According to ML-r2SCAN+rVV10, cubic ordered In<sub>0.875</sub>Ga<sub>0.125</sub>As (space group F-43m, #216) has a low-frequency dielectric constant of 16.1. According to ML-r²SCAN, Ta5N8F (space group C2/m) (remark: without LO-TO splitting) has a highest Γ-point phonon frequency of 958 cm^-1. At the ML-r²SCAN level, the monoclinic C<sub>6</sub>H<sub>4</sub>Cl<sub>2</sub>O<sub>2</sub>S(010) surface (space group P2<sub>1</sub>/c, #14) (from the bulk band edges) shows an ionization energy of 5.91 eV. According to ML-r2SCAN+rVV10, I-4 Cu2ZnSnSe4(001) on Cm AlGa3N4(010) [wurtzite (11-20)], fit 2 (remark: this method failed a lab check) has a separation work of 1.23 J/m^2.